Surrogate-model predictions

compound; symmetry; case; method; remark; result
gallium nitride; -; defect pair of the Li interstitial and the vanadium interstitial; ML-estimated HSE; -; binding energy (Fermi energy at the valence band edge, positive = bound) -1.06 eV
silicon; -; nearest-neighbour configuration of the Cu-on-Si substitution and a vacant Si site; ML-predicted HSE06; shallow levels aren't counted; ε(0/-1) referenced to the valence band edge 0.39 eV
monoclinic HfO2; P21/c; F_O substitution paired with a Na atom occupying a Hf site; surrogate HSE06; shallow levels aren't counted; transition level above valence band (0/-2) 1.43 eV
SiC; -; Ta on the C site paired with a C vacancy carrying total charge +1, 3C; ML-estimated r2SCAN; -; migration enthalpy 5.8 eV
θ-Al2O3; C2/m; interstitial F next to interstitial Ni; ML-HSE06; shallow levels aren't counted; E_C − ε(+2/+1) 5.69 eV
monoclinic ZrO2; -; Ge_Zr substitution paired with a beryllium atom at an interstitial site; estimated HSE06; -; binding energy of the complex formed via Ge_Zr(-2) + Be_i(+2) → Ge_Zr–Be_i(0) 1.85 eV
Hf0.5Zr0.5O2 in hafnia's polar orthorhombic form, with Hf and Zr in alternate (001) planes; -; La substituting for Zr paired with Te replacing an O atom; ML-HSE06; shallow levels aren't counted; depth of the +1/-1 level below the CBM 3.35 eV
β-Ga2O3; -; Ge at a site normally held by Ga and a single C interstitial side by side; ML-HSE06; shallow levels aren't counted; depth of the +1/-1 level below the CBM 0 eV